Approximate values from a learned model (not simulated directly)

a-YSiZrON (19.7 at.% Y, 11.1 at.% Si, 6.3 at.% Zr, 59.7 at.% O and 3.1 at.% N) / ML-r²SCAN+rVV10 (remark: a learned potential made the glass) / mass density: 4.53 g/cm³
amorphous Ge25Se22Hf23Te30 / ML-r²SCAN+rVV10 (remark: a learned potential made the glass) / mass density: 7.00 g/cm³
a-Ge–Te–Se (10 at.% Ge, 12 at.% Te and 78 at.% Se) / ML-r²SCAN+rVV10 (remark: a learned potential made the glass) / mass density: 4.43 g/cm³
amorphous Ge41Nb17Te42 / ML-r²SCAN+rVV10 (remark: a learned potential made the glass) / mass density: 5.65 g/cm³
a-Si–As–Se (38 at.% Si, 42 at.% As and 20 at.% Se) / ML-r²SCAN+rVV10 (remark: a learned potential made the glass) / mass density: 3.74 g/cm³
amorphous In6Se77S17 / ML-r²SCAN+rVV10 (remark: a learned potential made the glass) / mass density: 4.05 g/cm³
amorphous Co49Ni41Si10 oxide / ML-r²SCAN+rVV10 (remark: a learned potential made the glass) / mass density: 5.26 g/cm³
amorphous gallium titanium silicon oxide (Ti/(Ga+Ti+Si) = 0.31, Si/(Ga+Ti+Si) = 0.26) / ML-r²SCAN+rVV10 (remark: a learned potential made the glass) / mass density: 3.79 g/cm³
amorphous indium hafnium tin oxide (Hf/(In+Hf+Sn) = 0.24, Sn/(In+Hf+Sn) = 0.11) / ML-r²SCAN+rVV10 (remark: a learned potential made the glass) / mass density: 7.49 g/cm³
amorphous zirconium tungsten oxide (W/(Zr+W) = 0.41) / ML-r²SCAN+rVV10 (remark: a learned potential made the glass) / mass density: 5.73 g/cm³
amorphous Sn–Ga–Sb alloy (43 at.% Sn, 19 at.% Ga and 38 at.% Sb) / ML-r²SCAN+rVV10 (remark: a learned potential made the glass) / mass density: 6.03 g/cm³
amorphous zirconium tantalum lanthanum oxide (Ta/(Zr+Ta+La) = 0.29, La/(Zr+Ta+La) = 0.24) / ML-r²SCAN+rVV10 (remark: a learned potential made the glass) / mass density: 6.53 g/cm³
amorphous lanthanum silicon oxide (Si/(La+Si) = 0.1) / ML-r²SCAN+rVV10 (remark: a learned potential made the glass) / mass density: 6.00 g/cm³
a-Ag–Se (41 at.% Ag and 59 at.% Se) / ML-r²SCAN+rVV10 (remark: a learned potential made the glass) / mass density: 6.65 g/cm³
amorphous Mg76Sn24 oxide / ML-r²SCAN+rVV10 (remark: a learned potential made the glass) / mass density: 4.25 g/cm³
a-Ge–Sb–Se–S (11 at.% Ge, 4 at.% Sb, 10 at.% Se and 75 at.% S) / ML-r²SCAN+rVV10 (remark: a learned potential made the glass) / mass density: 2.65 g/cm³
a-HfSiAlON (20 at.% Hf, 12.5 at.% Si, 3.2 at.% Al, 53.4 at.% O and 10.9 at.% N) / ML-r²SCAN+rVV10 (remark: a learned potential made the glass) / mass density: 6.70 g/cm³
amorphous silicon sodium zinc oxide (Na/(Si+Na+Zn) = 0.2, Zn/(Si+Na+Zn) = 0.13) / ML-r²SCAN+rVV10 (remark: a learned potential made the glass) / mass density: 2.57 g/cm³
a-Hf–In–Te–Se (25 at.% Hf, 23 at.% In, 34 at.% Te and 18 at.% Se) / ML-r²SCAN+rVV10 (remark: a learned potential made the glass) / mass density: 7.46 g/cm³
amorphous As51Ga25In18Zn6 oxide / ML-r²SCAN+rVV10 (remark: a learned potential made the glass) / mass density: 4.93 g/cm³
a-Si–Se–S (64 at.% Si, 21 at.% Se and 15 at.% S) / ML-r²SCAN+rVV10 (remark: a learned potential made the glass) / mass density: 2.83 g/cm³
a-HfMgAlON (29.3 at.% Hf, 9.3 at.% Mg, 2 at.% Al, 36.2 at.% O and 23.1 at.% N) / ML-r²SCAN+rVV10 (remark: a learned potential made the glass) / mass density: 8.51 g/cm³
amorphous Mo55Hf45 oxynitride with 50% N / ML-r²SCAN+rVV10 (remark: a learned potential made the glass) / mass density: 7.67 g/cm³
a-Ge–Sb–Se (25 at.% Ge, 26 at.% Sb and 49 at.% Se) / ML-r²SCAN+rVV10 (remark: a learned potential made the glass) / mass density: 5.06 g/cm³
amorphous hafnium tellurium oxide (Hf0.71Te0.29O2) / ML-r²SCAN+rVV10 (remark: a learned potential made the glass) / mass density: 7.95 g/cm³
amorphous hafnium indium oxide (In/(Hf+In) = 0.34) / ML-r²SCAN+rVV10 (remark: a learned potential made the glass) / mass density: 8.64 g/cm³
a-Ge–Te–Se (4 at.% Ge, 55 at.% Te and 41 at.% Se) / ML-r²SCAN+rVV10 (remark: a learned potential made the glass) / mass density: 5.20 g/cm³
amorphous yttrium phosphorus oxide (P/(Y+P) = 0.16) / ML-r²SCAN+rVV10 (remark: a learned potential made the glass) / mass density: 4.83 g/cm³
a-Al–Ge–As (25 at.% Al, 41 at.% Ge and 34 at.% As) / ML-r²SCAN+rVV10 (remark: a learned potential made the glass) / mass density: 4.72 g/cm³
amorphous Fe47Zr27Si26 oxynitride with 77% N / ML-r²SCAN+rVV10 (remark: a learned potential made the glass) / mass density: 4.98 g/cm³
amorphous silicon boron lithium oxide (B/(Si+B+Li) = 0.35, Li/(Si+B+Li) = 0.23) / ML-r²SCAN+rVV10 (remark: a learned potential made the glass) / mass density: 2.17 g/cm³
amorphous silicon lanthanum aluminum oxide (La/(Si+La+Al) = 0.32, Al/(Si+La+Al) = 0.13) / ML-r²SCAN+rVV10 (remark: a learned potential made the glass) / mass density: 3.91 g/cm³